Surrogate-model predictions

| Compound | Method | Remark | Work of separation per unit area [J/m^2] |
|---|---|---|---|
| P6422 TaSi2(10-10) on Pbam Ru5Si3(010) | ML-estimated r2SCAN+rVV10 | - | 4.67 |
| Cu₆Sn₅ (001)/CdTe (110) | ML-estimated r2SCAN+rVV10 | this method failed a lab check: work of separation | 0.75 |